All results below come from a machine-learned surrogate that estimates what the named method would give; none is a calculation or measurement. Some random noise has been added.

Checked the ML-estimated r²SCAN+rVV10 relaxed work of separation for Mo2C(111) covered first with H impurities at 9.2e14 cm⁻² and then with Mg(0001) (remark: this method has passed no lab check, and failed one on pairs that react) and got 2.3 J m-2.
Estimated relaxed adhesion energy (work per area to split the interface, minimized over which surface keeps the impurity) for Sn(100)/Si-terminated Ti3SiC2(0001) with 1.30 ML of H between film and substrate (remark: this method has passed no lab check, and failed one on pairs that react) (ML-estimated r²SCAN+rVV10): about 0.63 J m-2.
As for Os(0001) on ZrO2-terminated BaZrO3(001) with Si at 0.41 monolayer coverage where the two meet (remark: not checked against measurements), the work of separation (relaxed, with the impurity staying on whichever surface gives the lower energy) with ML-estimated r²SCAN comes out at 1.1 J m-2.
The relaxed separation work (lower of the values for leaving the impurity on the film or on the substrate) obtained with ML-estimated r²SCAN for an overlayer of In(101) on TiSi(001) with 1.4e15 N atoms per square centimetre at the buried interface (remark: not checked against measurements) is 0.52 J m-2.
With exchange and correlation described by ML-estimated r²SCAN+rVV10, the relaxed separation energy per unit area for the Ag(001)/CaF2(111) junction incorporating 7.9e14 atoms/cm² of Cr (remark: this method failed a lab check: a work of adhesion's change between two substrates) is about 0.85 J m-2.
The ML-estimated r²SCAN functional places the work of separation (relaxed, with the impurity staying on whichever surface gives the lower energy) for Al(001) on MgO(001) with an amount of Mg equivalent to 0.90 ML between them (remark: not checked against measurements) at 0.4 J m-2.
The ML-estimated r²SCAN+rVV10 relaxed separation work for the Ag(111)/C49-type TiSi2(001) junction incorporating 8.4 atoms/nm² of Mg (remark: this method has passed no lab check, and failed one on pairs that react) is about 2.21 J m-2.
